# Predictions of a model fitted to DFT for known or invented materials

With ML-r2SCAN with spin–orbit coupling, we obtain for RbFeAlH6 (P312) a conduction spin splitting of 13.5 meV.

With ML-r2SCAN with spin–orbit coupling, we obtain for V2ZnCrFeO9 (Imma) a conduction spin splitting of 0.0 meV.

With ML-r2SCAN with spin–orbit coupling, we obtain for Cs4SrV6O18 (R3c) a conduction spin splitting of 0.0 meV.

With ML-r2SCAN with spin–orbit coupling, we obtain for C15H15ClN4O2S2 (P-1) a conduction spin splitting of 0.0 meV.